Surrogate-model predictions

Compound, Symmetry, Case, Theory, Migration barrier [eV]
YOF, R-3m, "Mn migration by the interstitial mechanism, rhombohedral, charge +2", estimated r2SCAN, 1.98
MgO, -, "sodium hopping between interstitial positions, singly positive", ML-predicted r2SCAN, 1.06
In2O3, Ia-3, "carbon hopping between interstitial positions, bixbyite, doubly negative", ML-HSE06, 2.02
GaSb, -, "niobium–vacancy pair moving on the gallium sublattice, net charge 0", ML-predicted HSE06, 1.8
Se2W, P6_3/mmc, "zirconium hopping between interstitial positions, bulk 2H, singly positive", ML-predicted r2SCAN, 1.86
CSi, P6_3mc, "bismuth–vacancy pair moving on the silicon sublattice, 4H, net charge 0", ML-r2SCAN, 5.09
SnO2, P42/mnm, "Fe migration by the interstitial mechanism, rutile, charge +3", ML-predicted r2SCAN, 0.56
Al2O3, R-3c, "tantalum–vacancy pair moving on the aluminum sublattice, corundum, doubly negative", surrogate r2SCAN, 2.64
CdTe, -, "cobalt hopping between interstitial positions, singly negative", ML-r2SCAN, 0.62
SeZn, -, "germanium–vacancy pair moving on the zinc sublattice, doubly negative", estimated HSE06, 1.67
AsB, F-43m, "lithium–vacancy pair moving on the boron sublattice, zinc-blende, triply negative", surrogate HSE06, 3.54
AlN, -, "potassium–vacancy pair moving on the aluminum sublattice, net charge -5", ML-r2SCAN, 2.76
O2Zr, P2_1/c, "cobalt hopping between interstitial positions, monoclinic, doubly positive", estimated HSE06, 3.15
O2Ti, P4_2/mnm, "arsenic hopping between interstitial positions, rutile, singly positive", ML-estimated HSE06, 0.96
InP, -, "nickel hopping between interstitial positions, singly positive", surrogate r2SCAN, 0.51
SnO, P4/nmm, "I migration by the interstitial mechanism, tetragonal, charge +1", ML-estimated r2SCAN, 0.66
O2Si, P3_221, "barium hopping between interstitial positions, α-quartz, doubly positive", surrogate r2SCAN, 0.43
SrTiO3, I4/mcm, "F migration by the interstitial mechanism, tetragonal, charge -1", surrogate HSE06, 0.89
CoSi2, Fm-3m, "C migration by the vacancy mechanism, fluorite-type, on Co's site, paired with a vacancy of Co", ML-r2SCAN, 2.98
CaF2, Fm-3m, "Co migration by the interstitial mechanism, fluorite-type, charge 0", ML-r2SCAN, 1.3
Si, -, "vanadium hopping between interstitial positions, singly positive", ML-predicted r2SCAN, 1.19
GeO2, P42/mnm, "Cr migration by the interstitial mechanism, rutile, charge +3", surrogate r2SCAN, 1.78
LiO3Ta, R3c, "tungsten hopping between interstitial positions, rhombohedral, doubly positive", surrogate r2SCAN, 1.96
Cu2O, Pn-3m, "tantalum hopping between interstitial positions, cuprite, net charge +5", surrogate r2SCAN, 1.27
Y2O3, Ia-3, "S migration by the interstitial mechanism, bixbyite, charge -2", ML-r2SCAN, 1.73
La2O3, P-3m1, "As migration by the interstitial mechanism, hexagonal, charge +1", surrogate r2SCAN, 1.07
BN, P63/mmc, "I migration by the interstitial mechanism, hexagonal, charge +1", estimated HSE06, 0.22
AsGa, -, "rhenium hopping between interstitial positions, triply positive", estimated HSE06, 1.56
HfO4Zr, Pc, "manganese hopping between interstitial positions, ordered ferroelectric, singly positive", surrogate r2SCAN, 2.06
Si3N4, P63/m, "Se migration by the interstitial mechanism, β-phase, charge -2", ML-estimated HSE06, 0.15
HfO4Si, I4_1/amd, "manganese hopping between interstitial positions, zircon-type, triply positive", ML-estimated r2SCAN, 0.67
Ru, P63/mmc, "Al migration by the vacancy mechanism, hcp, on Ru's site, paired with a vacancy of Ru", estimated r2SCAN, 2.12